# Predictions of a model fitted to DFT for possibly hypothetical materials (not simulated directly)

In0.1875Al0.625Ga0.1875P–In0.25Al0.5Ga0.25As0.9375Sb0.0625 heterointerface, pseudomorphic on GaAs(110); ML-HSE06 + spin-orbit coupling (remark: this method failed a lab check); valence band offset ΔEv (positive if lower in In0.25Al0.5Ga0.25As0.9375Sb0.0625): -0.8 eV
amorphous Hf95Sc5 oxynitride with 62% N; ML-r²SCAN (remark: a learned potential made the glass); static dielectric constant ε0: 26
La7Mg3O13F [P2_1/c], at 300 K; ML-r²SCAN; κ_lat without phonon-isotope scattering: 1.9 W/mK
SnCl2 (2L); ML-r2SCAN+rVV10 (remark: this method failed a lab check); separation work: 0.25 J m⁻²
RuAlAgO4(141) surface [I-4], from the bulk band edges; ML-r²SCAN; valence band maximum below the vacuum level: 5.7 eV
AgPo2 [Pnnm]; ML-r2SCAN+rVV10; estimated Eg: 0.0 eV
MgRh/BP(110) stack; ML-r²SCAN; γ_int: 1.0 J m⁻²
Co94Ti6 metallic glass; ML-r2SCAN+rVV10 (remark: a learned potential made the glass); mass density ρm: 8.6 g cm⁻³
rhombohedral Bi2Se3(0001) with a CrB-type NiB(110) overlayer; ML-r2SCAN+rVV10 with HSE06 band edges (remark: this method failed a lab check); barrier height ΦBn: -0.8 eV
NiCu6Ge [P-6m2]; ML-GGA-PBEsol; bulk resistivity at room temperature: 7 uOhm cm
Cd2Fr2S3(112) surface [C2/m]; ML-r2SCAN+rVV10; valence band maximum below the vacuum level: 4.3 eV
bilayer VSiTe3; ML-r2SCAN+rVV10 (remark: this method failed a lab check); separation work: 0.29 J m⁻²
ErAs on Si(001); ML-r2SCAN with HSE06 band edges (remark: this method failed a lab check; 4f levels left out); barrier height ΦBn: 0.3 eV
GaAsSe3 [Pnma], Ga interstitial migration, ion charge: 3, path: the easiest; ML-r2SCAN+rVV10 on a learned potential's paths; Em: 0.6 eV
GaAu2ThGe [P2]; ML-r²SCAN; estimated Eg: 0.0 eV
CoMgCa3O6 [C2/c]; ML-r2SCAN+U and HSE06; low-frequency dielectric constant: 13